At the ML-r2SCAN level, Al$_{0.64}$Sr$_{0.27}$Ga$_{0.09}$O$_{1.365}$ glass (remark: a learned potential made the glass) shows a ΔE$_{form}$ of -3.09 eV atom⁻¹.